Estimates, from a fitted model

Columns: ML-estimated band gap [eV]; ML-estimated shear modulus [gigapascals]; ML-estimated bulk modulus [GPa]; ML-estimated Debye characteristic temperature [K]; ML-estimated thermal conductivity [W/mK]
RbLiSe0.1S0.9O4: 6.85 16.0 30 322 1.17
Y2Zn2SiSe7: 2.36 26.4 52 252 0.99
K4MgRu2Cl14 (potassium magnesium ruthenium chloride): 1.65 7.6 17 185 0.85
Y3Gd2Cl3NBr9: 4.22 13.8 30 178 0.81
CdS0.17Te0.83: 1.44 14.9 45 162 1.80
GaSb0.22As0.78: 0.94 42.4 69 320 11.8
Pb0.4Ca0.24Ba0.06Sr0.3MoO4: 3.50 30.7 71 307 1.77
Rb1.54Cu0.72Ti7.28O16 (rubidium copper titanium oxide): 2.37 56 130 511 2.21
Cr0.6Bi0.4VW2O8: 1.33 69 150 409 2.82
Sr3Al3In3Ag4Se14: 1.88 19.3 43 201 0.466
CeAgSSe: 1.55 25.2 61 214 1.00
P2Tl4S11: 2.31 9.4 19 158 0.76
AlCdAsSe: 2.06 27.4 65 258 5.1
CsBa2Tm2Ag7Te9: 1.17 15.2 33 153 0.321
K0.8Na3.2B9Se9: 2.70 12.9 23 224 2.54
Ba3Sn1.28Bi1.72Se8: 1.19 19.6 40 186 0.444
Cs3Al0.98In0.02Te3 (cesium aluminum indium telluride): 2.76 6.1 12 111 0.484
RbGe5AlS12: 3.03 13.9 25 243 1.07
P4/nmm BaCo0.86Ni0.14S2: 0.83 25.6 49 262 1.06
Ir0.96Rh0.04As2 (iridium rhodium arsenide): 1.06 106 180 399 15.8
Ba6Na4TiMn3O16: 1.98 44.9 90 374 1.38
La3.8Nd0.2InSbS9: 2.11 27.0 56 266 0.70
GaSe0.3Te0.7: 1.59 16.9 35 191 5.8
Be0.59Zn0.41Se: 3.87 40.9 77 351 9.3